Estimates, from a fitted model

# ML-estimated highest phonon frequency [cm⁻¹]; ML-estimated melting point T_m [kelvins]; ML-estimated Hill shear modulus [GPa]; ML-estimated bulk modulus [GPa]
BaMnH9 2015, 699, 19.1, 27
Al3C3Nb4Tm2 635, 2247, 99, 160
CaH2O5S 2782, 907, 21.6, 47
Ag6Au2Se7 227, 826, 10.5, 39
CaIr0.39Pt0.61Se3 240, 1220, 22.1, 56
LiBr0.19Cl0.81 235, 846, 19.8, 32
O2PtRb2 518, 1238, 28.5, 64
Ba3Er6Cu6Se13S5 277, 1433, 29.3, 53
Pr3GdAsCl3O7 749, 1690, 41.4, 100
CsMnSb2As3 278, 836, 12.7, 22
GeH3I 1996, 277, 4.77, 8
Cd2Ge3S8 412, 988, 18.2, 37
As2BaMgO7 978, 1371, 36.8, 67
ErSnPt1.88Pd0.12 204, 1880, 49.7, 140
As0.99P0.01Se 296, 603, 9.1, 15
CrSi0.69Ge0.31Te3 429, 1024, 19.7, 36
CsNaPdSe2 251, 979, 12.1, 27
O16Pb2Ti7 862, 1669, 72, 140
NaK2Ga0.98Cr0.02F6 548, 1234, 28.0, 49
C2Cs2Rh (space group P-3m1) 1867, 1081, 12.7, 29
PPdY 284, 1852, 57, 120
Cd5In2Se8 214, 1300, 14.6, 40
K2Nd2O10Zr3 748, 2329, 70, 130
O4SbSc 802, 2121, 100, 200
Mg0.31Fe2.69O4 678, 1735, 64, 180
Tl0.01Li0.99InS2 392, 1254, 17.3, 41
AgGa2Sr (space group P4/mmm) 195, 1022, 30.6, 53
dipotassium pentaselenide 253, 623, 9.5, 17
As2CuSe6Sm 272, 904, 17.9, 36
F7SbZn 699, 771, 22.8, 26
Lu3Si8 389, 1446, 65, 100
Fe2(SO3)3 1195, 850, 26.0, 41